Estimated by a model fitted to DFT

When Lu$_{2}$WO$_{6}$(100) [P2/c] covered by Fe$_{3}$Al$_{2}$Si$_{4}$(010) [Cmcm] is calculated with ML-r2SCAN+rVV10 (remark: this method failed a lab check: work of separation), the work of separation is 1.35 J m-2. When Cmcm Nb2B3(010) on Pmmn Ag3Sn(001) is calculated with ML-r2SCAN+rVV10, the work of separation is 3.03 J m-2.